Estimated by a model fitted to DFT

With surrogate HSE06 hybrid DFT, we obtain for a pair made of interstitial Fe and a Nb-for-Mg substitution in magnesium monoxide (remark: shallow levels aren't counted) a charge-state transition level (2+/+) under the CBM of 2.36 eV.
With surrogate HSE06 hybrid DFT, we obtain for a pair made of a Mo-for-In substitution and a Ca-for-In substitution in cubic diindium trioxide (remark: shallow levels aren't counted) a charge-state transition level (2+/+) under the CBM of 0.58 eV.
With ML-HSE06 hybrid DFT, we obtain for Cl on O's site next to interstitial Cr in monoclinic ZrO2 (P21/c) (remark: shallow levels aren't counted) a charge-state transition level (−/2−) under the CBM of 0.06 eV.
Calculations on Zn on Al's site next to interstitial C in α-Al2O3 (R-3c) with ML-predicted HSE06 hybrid DFT (remark: shallow levels aren't counted) yield a charge-state transition level (+/0) under the CBM of 5.1 eV.
With ML-HSE06 hybrid DFT, we obtain for Ba on Si's site next to interstitial Cu in zinc-blende SiGe (F-43m) (an ordered alloy) (remark: shallow levels aren't counted) a charge-state transition level (+/0) under the CBM of 0.69 eV.
Calculations on a pair made of a Te-for-O substitution and a C-for-Hf substitution in hafnon (hafnium(IV) silicate) with ML-HSE06 hybrid DFT (remark: shallow levels aren't counted) yield a charge-state transition level (2+/0) under the CBM of 5.12 eV.
Calculations on a pair made of a Sb-for-C substitution and a B-for-Si substitution in 4H-carborundum with ML-estimated HSE06 hybrid DFT (remark: shallow levels aren't counted) yield a charge-state transition level (+/0) under the CBM of 2.47 eV.
With ML-estimated HSE06 hybrid DFT, we obtain for Ga on B's site next to P on B's site in BN (F-43m) (remark: shallow levels aren't counted) a charge-state transition level (0/−) under the CBM of 0.36 eV.
Calculations on a pair made of interstitial Fe and a Si-for-N substitution in aluminium nitride with estimated HSE06 hybrid DFT (remark: shallow levels aren't counted) yield a charge-state transition level (3+/2+) under the CBM of 4.66 eV.
With ML-estimated HSE06 hybrid DFT, we obtain for a pair made of an Y-for-Ga substitution and an As-for-N substitution in gallium mononitride (remark: shallow levels aren't counted) a charge-state transition level (+/0) under the CBM of 2.58 eV.
With estimated HSE06 hybrid DFT, we obtain for a pair made of the In vacancy and a Fe-for-In substitution in monoclinic indium gallium zinc oxide (P2/m) (ordered alloy structure) (remark: shallow levels aren't counted) a charge-state transition level (0/2−) under the CBM of 1.63 eV.
With ML-predicted HSE06 hybrid DFT, we obtain for a pair made of C at a substitutional site and Ag at a substitutional site in elemental silicon (remark: shallow levels aren't counted) a charge-state transition level (+/0) under the CBM of 1.03 eV.
Calculations on a pair made of an Y-for-Zn substitution and a Cu-for-Zn substitution in zincblende zinc monosulfide (F4̄3m) with estimated HSE06 hybrid DFT (remark: shallow levels aren't counted) yield a charge-state transition level (+/0) under the CBM of 2.88 eV.
With ML-HSE06 hybrid DFT, we obtain for Ca on Zr's site next to Mg on Zr's site in HfZrO4 (Pc) (an ordered alloy) (remark: shallow levels aren't counted) a charge-state transition level (0/2−) under the CBM of 4.27 eV.
Calculations on a pair made of a Zr-for-Ga substitution and a Mo-for-Ga substitution in β-gallium sesquioxide (C2/m) with ML-predicted HSE06 hybrid DFT (remark: shallow levels aren't counted) yield a charge-state transition level (2+/+) under the CBM of 1.42 eV.
With ML-HSE06 hybrid DFT, we obtain for a pair made of a Zn-for-W substitution and a Hf-for-W substitution in 2H-tungsten(IV) selenide (remark: shallow levels aren't counted) a charge-state transition level (0/−) under the CBM of 1.3 eV.